Estimates, from a fitted model

Table. ML-estimated melting temperature [K].
Sr₂Ca is 970
Sb₂Rh₃Se₂ is 1300
Sm2Ga2CuTe4S3 is 1300
KCdI3 is 640
iridium monophosphide is 1700
AgCdCl₃ is 660
TiMnCuS₄ is 1300
ReTe₈S₂I₂Cl₆ is 570
Ca3Sc2O6 is 2200
Sm2TaIn4 is 1500
Sc₀.₀₅In₀.₉₅N (P6₃mc) is 1700
LuAl4 is 1300
lithium gallium hydride is 340
FeI3 is 620
KSr₂Br₅ is 940
SrTm₂S₄ is 2000